Surrogate-model predictions

With ML-predicted r2SCAN, we obtain for Mo_int in the +3 charge state in Al2O3 (θ-phase) a hopping barrier for long-range diffusion of 1.6 eV.